Er2Sb3 (room temperature) — ML-estimated melting point T_m: 1879 kelvin
H$_6$C$_7$N$_2$O$_2$F$_4$ (room temperature) — ML-estimated volume per atom: 10.17 Å³
MgO$_{0.75}$Se$_{0.25}$ (Fm$\bar{3}$m) (room temperature) — ML-estimated bandgap: 5.29 eV
Ba$_2$H$_3$BrO$_6$ (room temperature) — ML-estimated bandgap: 5.14 eV